Within ML-r2SCAN with HSE06 band edges, Ag on Sc's site in SrCaSc2O5 (P212121) (remark: further charges may be stable) is found to have a (0/−1) level relative to the valence band maximum of 1.79 eV.
Fe incorporated on the Ni sublattice in barium nickel fluoride (Cmc21, No. 36) was studied in ML-r2SCAN with HSE06 band edges (remark: further charges may be stable), where its (0/−1) level relative to the valence band maximum equals 5.46 eV.
Interstitial Cu in Sr6TiO8 (Fm-3m) was studied in ML-DD-RSH-CAM (remark: further charges may be stable), where its (0/−1) level relative to the valence band maximum equals 5.56 eV.
Within ML-r2SCAN with HSE06 band edges, the Sn vacancy in Ac2BeCu2S7Sn (P-4, No. 81) (remark: further charges may be stable) is found to have a (0/−1) level relative to the valence band maximum of 1.02 eV.
The Si vacancy in Se4SiW (Cmm2, No. 35) was studied in ML-r2SCAN+rVV10 with HSE06 band edges (remark: further charges may be stable), where its (0/−1) level relative to the valence band maximum equals 0.57 eV.
The H vacancy in C24H18Cu2Np2B4O3 (C2, No. 5) was studied in ML-HSE06 (remark: further charges may be stable), where its (0/−1) level relative to the valence band maximum equals 2.19 eV.
Within ML-DD-RSH-CAM, Al incorporated on the Hf sublattice in hafnium diselenide (P-3m1, No. 164) (remark: further charges may be stable) is found to have a (0/−1) level relative to the valence band maximum of 0.01 eV.
Cl incorporated on the O sublattice in O8Ti3Zr (Pca21, No. 29) was studied in ML-HSE06 (remark: further charges may be stable), where its (0/−1) level relative to the valence band maximum equals 4.10 eV.
Within ML-HSE06, W on Sb's site in KSb (P21/c) (remark: further charges may be stable) is found to have a (0/−1) level relative to the valence band maximum of 1.08 eV.
N incorporated on the O sublattice in O6Se2Ti (P21/c, No. 14) was studied in ML-HSE06 (remark: further charges may be stable), where its (0/−1) level relative to the valence band maximum equals 1.68 eV.
Within ML-r2SCAN with HSE06 band edges, Fe incorporated on the Be sublattice in BeS4Zn3 (I-42m, No. 121) (remark: further charges may be stable) is found to have a (0/−1) level relative to the valence band maximum of 3.23 eV.
Within ML-DD-RSH-CAM, Sr vacancy in SrAs4 (P41212) (remark: further charges may be stable) is found to have a (0/−1) level relative to the valence band maximum of 0.22 eV.